Surrogate-model predictions

* InGaZnO4 (space group P2/m), nearest-neighbour pair of the Ca-on-Zn substitution and the Al_In substitutional defect, an ordered alloy: ML-HSE06 binding energy (positive if they attract) (Al_In(0) + Ca_Zn(0) → Al_In–Ca_Zn(0)) 0.13 eV
* α-Al2O3, 1NN complex of interstitial O with Nb on the Al sublattice: estimated HSE06 binding energy associated with Nb_Al(-1) + O_i(-2) → Nb_Al–O_i(-3) 0.28 eV
* beta-Ga2O3 (space group C2/m), Cl on O's site next to Sr on Ga's site: ML-HSE06 binding energy for Cl_O(+1) + Sr_Ga(-1) → Cl_O–Sr_Ga(0) 0.53 eV
* rock-salt MgO, substitutional Mn on the Mg site in the first coordination shell of a vacancy on the O sublattice: estimated HSE06 fixed-charge binding energy for Mn_Mg(0) + v_O(0) → Mn_Mg–v_O(0) 0.37 eV
* HfO2 (space group Pca21), complex of Mo at a site normally held by Hf and one P atom in place of a host Hf atom at nearest-neighbour separation: surrogate HSE06 binding energy of the complex formed via Mo_Hf(0) + P_Hf(+1) → Mo_Hf–P_Hf(+1) 0.28 eV
* 4H-SiC (space group P63mc), S occupying one C site paired with S substituting for C at nearest-neighbour distance: ML-HSE06 binding energy (attraction positive) for S_C(+1) + S_C(+1) → S_C–S_C(+2) 0.28 eV
* monoclinic ZrO2, single F atom replacing O and one K atom in place of a host Zr atom on neighbouring sites: ML-predicted HSE06 binding energy (positive if they attract) (F_O(+1) + K_Zr(-3) → F_O–K_Zr(-2)) 1.27 eV
* wurtzite GaN, Ba on Ga's site next to Zn on Ga's site: surrogate HSE06 association energy for Ba_Ga(-1) + Zn_Ga(-1) → Ba_Ga–Zn_Ga(-2) -0.36 eV
* silicon, interstitial Co next to interstitial H: ML-predicted HSE06 association energy for Co_i(+1) + H_i(-1) → Co_i–H_i(0) 1.27 eV
* HfZrO4 (space group Pc), In on Hf's site next to interstitial Be, an ordered alloy: surrogate HSE06 binding energy (positive if they attract) (Fermi level at mid-gap) 0.67 eV
* anatase TiO2, single Li atom replacing Ti paired with Br on the O sublattice at nearest-neighbour distance: ML-estimated HSE06 binding energy (positive if they attract) (Br_O(+1) + Li_Ti(-3) → Br_O–Li_Ti(-2)) 0.94 eV
* 2H-WS2 (space group P63/mmc), first-neighbour pair formed by substitutional Ba on the W site and Cu occupying one W site: estimated HSE06 binding energy (positive if they attract) (between neutral defects) 1.52 eV
* β-Si3N4, nearest-neighbor pair of a Cr_i interstitial and interstitial C: surrogate HSE06 binding energy with the Fermi level at the valence band's top -1.57 eV
* bixbyite In2O3 (space group Ia-3), S_O-V_In complex: ML-estimated HSE06 binding energy (positive if they attract) (S_O(+2) + v_In(+1) → S_O–v_In(+3)) 5.54 eV
* wurtzite AlN (space group P63mc), Na on Al's site next to interstitial vanadium (V, which isn't a vacancy): estimated HSE06 Eb (Na(Al)^{2-} + vanadium(i)^{2+} → (Na(Al)–vanadium(i))^{0}, isolated defects minus complex) 2.87 eV